# ML estimates for possibly hypothetical materials

[ML-r2SCAN+rVV10] CaS(100) (Fm-3m)/CaZn2P2(0001) (P-3m1) (remark: this method failed a lab check): ideal work of separation = 0.7 J m⁻²
[an ML model of the study of adsorption in HSE06+D4 (starting from r2SCAN+rVV10's structures)] La3CoO [Pm-3m], (111) surface: O* adsorption energy ΔE_ads (hybrid DFT, HSE06+D4) = -2.9 eV
[ML-r2SCAN+rVV10] Ag(001) in contact with MgTiO3(10−14) (remark: this method failed a lab check): ideal work of separation = 0.7 J m⁻²
[ML-r2SCAN+rVV10] Ag(111) in contact with C-terminated Ti3AlC(111) (remark: this method failed a lab check): ideal work of separation = 2.4 J m⁻²
[ML-r2SCAN meta-GGA] WPt12Zn3 [P4/mmm], (111) surface: surface energy σ = 2.0 J m⁻²
[ML-r2SCAN+U] Sn3O5 [Cmc21]: shear modulus G = 42 GPa
[ML-r2SCAN+rVV10] Er(0001) (P63/mmc)/Si2CN4(100) (Aea2) (remark: this method failed a lab check): ideal work of separation = 2.6 J m⁻²
[ML-r2SCAN meta-GGA] V4P3 [I-43d]: enthalpy of formation = -0.9 eV/atom